Surrogate-model predictions for known or invented materials (not calculations).

At the ML-DFT (r2SCAN) level, Rh₈BeSc₄Ac₂O₂₂ in Cm, monoclinic shows a bulk modulus of 176 GPa.
At the ML-r2SCAN with HSE06 band edges level, interstitial Ru in Mn2HfSe4 in P2/m (in the growth that favours it most) (remark: further charges may be stable) shows a formation energy with Fermi level in mid gap of 1.75 eV.
According to ML-r2SCAN with HSE06 band edges, the NbPd₃/CdSe(0001) interface (remark: this method failed a lab check) has an electron barrier of -0.20 eV.
According to ML-DFT (r2SCAN), a dilute Mg solute in Ag in P6₃/mmc, hexagonal has a heat of solution from its element of -0.48 eV.
According to ML-DFT (r2SCAN), a (111)-oriented surface of Tc₄As in P2/m, monoclinic has a surface energy of 1.67 J/m².
At the ML-DFT (r2SCAN) level, La2In3Ga in Fmmm shows an estimated band gap of 0.00 eV.
At the ML-DFT (r2SCAN) level, Ti2CuAl5 in P4/mmm shows an estimated band gap of 0.00 eV.
At the ML-r2SCAN+rVV10 with HSE06 band edges level, monolayer PdS2 on PtTe (remark: this method failed a lab check) shows an electron barrier of 0.83 eV.
At the ML-DFT (r2SCAN) level, ZrAsO₄ in Cm, monoclinic shows a hole mass of 3.7 m_e.
At the ML-DFT (r2SCAN) level, InMo₆Ta₆Ca₄GeC₉ in P1, triclinic shows an estimated band gap of 0.00 eV.
According to ML-r2SCAN+rVV10 with HSE06 band edges, Se vacancy in AgBi2Se3Cl in P21/m (in the growth that favours it most) (remark: further charges may be stable) has a formation energy with Fermi level in mid gap of 0.96 eV.
At the ML-DFT (r2SCAN) level, a (100)-oriented surface of Co₂₈In₂Mn₂As₃P in Cm, monoclinic shows a work function of 4.43 eV.